# ML estimates (not first-principles results)

Calculations on monoclinic BaYAlTiO6 (space group P2_1) with ML-DFT (r2SCAN) yield a zero point energy of 66.2 meV/atom.
With ML-r2SCAN+rVV10, we obtain for orthorhombic Cd2BeTe3 (cadmium beryllium telluride) (space group Cmc2_1) a zero point energy of 28.8 meV/atom.